Estimated by a model fitted to DFT

* R-3m NaRhO2(10-14)/Fm-3m NaI(110): ML-estimated r2SCAN+rVV10 work of separation 0.6 J/m²
* Im-3m Cs(111)/P42/mnm TaO2(100): ML-estimated r2SCAN+rVV10 work of separation 0.9 J/m²
* P21/c MoO2(010)/Pm-3m RuAl(111): ML-estimated r2SCAN+rVV10 work of separation 2.4 J/m²
* Li(110)/TiC(001) stack: ML-estimated r2SCAN+rVV10 (remark: this method has passed no lab check, and failed one on pairs that react) work of separation 1.8 J/m²
* P42/mnm TiO2(100)/Pm-3m CsHgF3(100): ML-estimated r2SCAN+rVV10 work of separation 0.9 J/m²
* Fm-3m Pd(110) on R3m RbIO3(11-20): ML-estimated r2SCAN+rVV10 (remark: this method failed a lab check: work of separation) work of separation 0.9 J/m²
* Pa-3 PdSb2(111) on Pm-3m YMg(111): ML-estimated r2SCAN+rVV10 work of separation 3.2 J/m²
* C2/m Nb6C5(11-1)/C2/m Ni3Sn4(001): ML-estimated r2SCAN+rVV10 work of separation 2.8 J/m²
* P6/mmm LaCu2(10-11)/R3m NiS(11-20): ML-estimated r2SCAN+rVV10 work of separation 2.6 J/m²
* Pm-3m YB6(110)/P21/m HfTe3(001): ML-estimated r2SCAN+rVV10 work of separation 1.3 J/m²
* Pm-3m ScAl3(110) on Pnma P2O5(100): ML-estimated r2SCAN+rVV10 (remark: this method failed a lab check: work of separation) work of separation 0.6 J/m²
* I41/amd Zr9S2(001)/I41md NbP(001): ML-estimated r2SCAN+rVV10 work of separation 4.2 J/m²
* P63/mmc Ti2AlN(0001)/Pmmn Cu3Ge(100): ML-estimated r2SCAN+rVV10 work of separation 4.1 J/m²
* Fm-3m GeTe(110)/Pbcn MgTe2O5(110): ML-estimated r2SCAN+rVV10 work of separation 0.4 J/m²
* Pm-3m SmRh(111)/P63/mmc Li3P(10-10): ML-estimated r2SCAN+rVV10 (remark: this method failed a lab check: work of separation) work of separation 1.7 J/m²
* P-6m2 MoC(10-10)/P42/mnm MgTa2O6(100): ML-estimated r2SCAN+rVV10 (remark: this method failed a lab check: work of separation) work of separation 0.8 J/m²
* P63/mmc Os(0001)/I41/a CaZnF4(001): ML-estimated r2SCAN+rVV10 (remark: this method failed a lab check: work of separation) work of separation 0.9 J/m²
* Pm-3m VRh3(111)/P63/mmc WS2(0001): ML-estimated r2SCAN+rVV10 (remark: this method failed a lab check: work of separation) work of separation 1.6 J/m²
* P42/mnm RuO2(101)/Im-3m Nb(110): ML-estimated r2SCAN+rVV10 work of separation 5 J/m²
* Pm-3m ZrRu(110) on P-6m2 ZrTe(10-11): ML-estimated r2SCAN+rVV10 work of separation 2.8 J/m²
* P63/mcm Hf5Al3N(10-10)/F-43m CdTe(110): ML-estimated r2SCAN+rVV10 (remark: this method failed a lab check: work of separation) work of separation 1.5 J/m²
* Fm-3m NdS(100) on P63/mmc NbSe2(0001): ML-estimated r2SCAN+rVV10 work of separation 1.3 J/m²
* P6/mmm YGa2(10-11) on I4/mmm Pa(101): ML-estimated r2SCAN+rVV10 work of separation 2.6 J/m²
* Fm-3m Pt(111)/R-3m RbLaS2(0001): ML-estimated r2SCAN+rVV10 (remark: this method failed a lab check: work of separation) work of separation 0.4 J/m²
* P-3m1 La2O3(01-11) on R-3m Sb2Te3(0001): ML-estimated r2SCAN+rVV10 work of separation 0.4 J/m²
* P63/mmc SrCuAs(10-12)/F-43m CdS(110): ML-estimated r2SCAN+rVV10 work of separation 1.3 J/m²
* Pt(111)/TiAl-terminated Ti3AlC(111) stack: ML-estimated r2SCAN+rVV10 (remark: this method has passed no lab check, and failed one on pairs that react) work of separation 5.9 J/m²
* Ce(001)/YF3(111) stack: ML-estimated r2SCAN+rVV10 (remark: this method failed a lab check: a work of adhesion's change between two substrates) work of separation 1 J/m²
* CuZn(110)/TiAl-terminated Ti3AlN(111) stack: ML-estimated r2SCAN+rVV10 (remark: this method has passed no lab check, and failed one on pairs that react) work of separation 3.3 J/m²
* P63/mcm Hf5Si3(10-10)/Pnma LaFeO3(100): ML-estimated r2SCAN+rVV10 (remark: this method failed a lab check: work of separation) work of separation 3.1 J/m²
* Pd(111)/YF3(010) stack: ML-estimated r2SCAN+rVV10 (remark: this method failed a lab check: a work of adhesion's change between two substrates) work of separation 0.5 J/m²
* C2/m Ti8Se3(001)/Im-3m Na(110): ML-estimated r2SCAN+rVV10 work of separation 1 J/m²